1. Co2GaSnGe (P3m1): ML-r²SCAN plasma frequency 4.27 eV